Neural-network predictions for possibly hypothetical materials:

lanthanum indate/PbSn$_{0.5}$Ti$_{0.5}$O$_3$ on BiScO$_3$(001) was studied in an ML model of a dielectric-dependent hybrid+SOC (remark: this method failed a lab check), where its valence band offset (LaInO$_3$ relative to PbSn$_{0.5}$Ti$_{0.5}$O$_3$) equals -0.64 eV. Within ML-r2SCAN+rVV10 with HSE06 band edges, P42/mnm MoO2(101) on I-42d ZnSnP2(110), fit 2 (remark: this method failed a lab check) is found to have a Schottky barrier Φ$_n$ of 0.89 eV. The (100) surface of Sb4S3Se3 (space group Cm) was studied in ML-r2SCAN+D4, where its surface energy σ equals 0.19 J/m^2. BaSrF (space group P4/nmm, no. 129) was studied in ML-r²SCAN (remark: without LO-TO splitting), where its highest phonon wavenumber at q = 0 (without LO–TO splitting) equals 224 1/cm. a film of orthorhombic CaTi$_2$O$_4$ (001) on cubic calcium sulfide (100) was studied in ML-r2SCAN+rVV10 (remark: this method failed a lab check), where its W$_{sep}$ equals 1.04 J/m^2. Ag$_2$MnP$_2$Se$_6$ (space group C2/c, no. 15) was studied in ML-r2SCAN+rVV10, where its electron effective mass m* equals 0.47 mₑ. Within ML-r²SCAN, amorphous Se-Sb-Ge-S (40 at.% Sb, 12 at.% Ge and 7 at.% S, balance Se) (remark: a learned potential made the glass) is found to have a static dielectric constant of 24.2. In$_{10}$GaSn$_4$ (space group P4$_2$/mnm, no. 136) was studied in ML-r²SCAN, where its incompressibility equals 41.7 GPa.